Machine-learning estimates, not calculations

Q: What does ML-HSE06 hybrid DFT give for a substitutional scandium impurity at the aluminum site adjacent to a substitutional strontium impurity at the aluminum site (Sc_Al–Sr_Al) in wurtzite aluminum nitride?
A: The binding energy (positive if they attract) (Sc_Al(0) + Sr_Al(+2) → Sc_Al–Sr_Al(+2)) is -0.02 eV.

Q: What does estimated HSE06 hybrid DFT give for a substitutional chlorine impurity at the oxygen site adjacent to a substitutional silicon impurity at the zinc site (Cl_O–Si_Zn) in B4 zinc oxide?
A: The binding energy (positive if they attract) (Cl_O(+1) + Si_Zn(+2) → Cl_O–Si_Zn(+3)) is -1.72 eV.

Task: estimate the ML-estimated HSE06 hybrid DFT result for a substitutional arsenic impurity at the oxygen site adjacent to a substitutional molybdenum impurity at the tin site (As_O–Mo_Sn) in romarchite (tin monoxide).
Answer: binding energy (positive if they attract) (Fermi level at mid-gap) 0.86 eV

Task: estimate the ML-estimated HSE06 hybrid DFT result for a substitutional scandium impurity at the zirconium site adjacent to a substitutional zinc impurity at the zirconium site (Sc_Zr–Zn_Zr) in monoclinic zirconia (P2₁/c, no. 14).
Answer: binding energy (positive if they attract) (Sc_Zr(0) + Zn_Zr(0) → Sc_Zr–Zn_Zr(0)) 0.92 eV

Q: What does ML-estimated r2SCAN meta-GGA give for Sn migration by the interstitial mechanism in Ga2O3 (C2/m) (β-phase, charge 0)?
A: The migration barrier is 0.58 eV.

Task: estimate the ML-predicted HSE06 hybrid DFT result for Y on Hf's site next to a vacancy of Hf in monoclinic HfO2 (P21/c) (remark: shallow levels aren't counted).
Answer: transition level above valence band (-1/-3) 2.16 eV

Q: What does ML-HSE06 hybrid DFT give for Mn on W's site next to interstitial Ni in 2H-WS2 (P63/mmc)?
A: The binding energy (positive if they attract) (Fermi level at the valence band's top) is -0.08 eV.

Task: estimate the estimated HSE06 hybrid DFT result for a substitutional germanium impurity at the silicon site adjacent to a substitutional zinc impurity at the silicon site (Ge_Si–Zn_Si) in 4H-silicon carbide.
Answer: binding energy (positive if they attract) (Ge_Si(0) + Zn_Si(0) → Ge_Si–Zn_Si(0)) -0.05 eV